ML-HSE06 hybrid DFT gives RbCd4P3 in R-3m an electronic permittivity of 9.8.
ML-HSE06 hybrid DFT predicts that Mo$_2$O$_6$Si in No. 62 has an electronic permittivity of 5.70.
ML-r²SCAN and r²SCAN+rVV10 predicts that AsCa$_2$SbZn in No. 4 has an electronic permittivity of 9.9.
ML-HSE06 hybrid DFT predicts that KLiO$_3$Zn$_2$ in No. 136 has an electronic permittivity of 3.24.
ML-HSEsol predicts that AuGeInSe$_3$ in No. 63 has an electronic permittivity of 13.0.
ML-r2SCAN meta-GGA gives AsCaPSi in No. 24 an electronic permittivity by r2SCAN of 8.9.
ML-r2SCAN meta-GGA predicts that GeS$_6$Si$_2$ in No. 15 has an electronic permittivity of 5.31.
ML-r2SCAN meta-GGA predicts that Tl2WSe4 in C2 has an electronic permittivity by r2SCAN of 7.87.
ML-HSE06 hybrid DFT gives Mg4Se3Te in Pm-3m an electronic permittivity of 6.48.
ML-r2SCAN meta-GGA predicts that CrInBiPO7 in P21/m has an electronic permittivity by r2SCAN of 4.50.
ML-HSE06 hybrid DFT predicts that AuBa$_4$LiO$_6$ in No. 63 has an electronic permittivity of 4.11.
ML-r2SCAN meta-GGA gives ordered CdTe$_{0.25}$S$_{0.75}$ in No. 31 an electronic permittivity by r2SCAN of 5.94.
ML-HSE06 hybrid DFT predicts that Ba$_2$Cl$_2$Te in No. 164 has an electronic permittivity of 3.77.
ML-HSE06 hybrid DFT predicts that AlFO$_4$Se in No. 15 has an electronic permittivity of 2.57.
ML-HSE06 hybrid DFT gives Cu$_3$O$_{16}$Sr$_3$V$_4$ in No. 15 an electronic permittivity of 3.72.
ML-HSE06, on the structure from r²SCANh gives Hf$_6$O$_{13}$Rb$_2$ in No. 12 an electronic permittivity in HSE06 of 3.53.
ML-r2SCAN meta-GGA predicts that K$_2$Te$_3$ in No. 1 has an electronic permittivity by r2SCAN of 9.1.
ML-r2SCAN meta-GGA predicts that ErAs₃N₄ in Cm, No. 8 has an electronic permittivity by r2SCAN of 6.80.
ML-r2SCAN meta-GGA gives C$_6$H$_6$N$_4$O$_2$ in No. 2 an electronic permittivity by r2SCAN of 3.07.
ML-r2SCAN meta-GGA predicts that As$_6$O$_{25}$Si$_5$ in No. 146 has an electronic permittivity of 2.75.
ML-r²SCAN+U and HSE06 predicts that AsMgO$_3$ in No. 2 has an electronic permittivity of 2.99.
ML-HSE06 hybrid DFT gives MnZnGeBi2Se6 in P63mc an electronic permittivity of 11.8.
ML-r²SCANh predicts that BiMg$_2$O$_{12}$Sn$_2$Zr$_2$ in No. 2 has an electronic permittivity of 4.44.
ML-HSE06 hybrid DFT gives BiO$_6$Sr$_2$V in No. 148 an electronic permittivity of 5.89.